# Neural-network predictions for real and hypothetical materials (not calculations)

La6NiIn2 (P-62m, No. 189) was studied in ML-r2SCAN, where its modulus of rigidity (G) equals 15.2 GPa. GeSn7 (I-42m, No. 121) was studied in ML-r2SCAN, where its modulus of rigidity (G) equals 27.5 GPa. Within ML-r2SCAN, KZr2Cu3Mo7Se2S18 (C2/m, No. 12) is found to have a modulus of rigidity (G) of 20.0 GPa. Within ML-PBEsol, BiSbS3 (Pnma, No. 62) is found to have a modulus of rigidity (G) of 14.2 GPa. Within ML-r2SCAN, AlRhPt4 (C2/m, No. 12) is found to have a modulus of rigidity (G) of 90 GPa. Within ML-r2SCAN+U, Zr2TiGeO8 (Pnnm, No. 58) is found to have a modulus of rigidity (G) of 94 GPa. Within ML-r2SCAN, Zr15Mn2FeAu6 (C2/m) is found to have a modulus of rigidity (G) of 43.2 GPa. Ba3SrGa3Fe3O12Te (P21/c) was studied in ML-r2SCAN, where its modulus of rigidity (G) equals 32.2 GPa.